Estimated by a model fitted to DFT

4H-SiC, Ta on Si moving with a neighbouring V_Si in charge state +1
functional: estimated r2SCAN
hopping barrier for long-range diffusion: 5.61 eV

monoclinic ZrO2, -5 state of Zr-site Fe with an adjacent Zr vacancy
functional: ML-estimated r2SCAN
kinetic barrier to long-range diffusion: 2.47 eV

Ge (Fd-3m), Ni_int in charge state +2, diamond-cubic
functional: estimated r2SCAN
migration barrier: 0.48 eV

GaSb, B atom at an interstitial site in the -1 charge state, zinc-blende
functional: ML-r2SCAN
activation energy for migration: 0.71 eV

ZnS (F-43m), migration of interstitial molybdenum, zinc-blende, charge +3
functional: ML-r2SCAN
migration barrier: 1.36 eV

CaF2 (Fm-3m), Re hopping via vacancies, fluorite-type, on Ca's site, paired with a vacancy of Ca, charge -2
functional: ML-estimated r2SCAN
diffusion barrier: 2.45 eV

ZnSe (F-43m), migration of interstitial W, zinc-blende, charge +3
functional: ML-HSE06
energy barrier for diffusion (excluding formation): 1.49 eV

SiGe (F-43m), interstitially diffusing Cr in the 0 charge state, ordered zinc-blende
functional: surrogate HSE06
migration barrier: 0.76 eV

Al2O3 (R-3c), I interstitial in charge state -1, corundum
functional: surrogate r2SCAN
migration enthalpy: 1.57 eV

InP, +1 state of Cl_P bound to a nearest-neighbour P vacancy, zinc-blende
functional: estimated r2SCAN
migration barrier: 2.21 eV

SnO (P4/nmm), interstitial C diffusion, tetragonal, charge +2
functional: estimated HSE06
long-range migration barrier: 1.11 eV

YOF, Na interstitial carrying total charge +1, rhombohedral
functional: ML-r2SCAN
migration enthalpy: 1.97 eV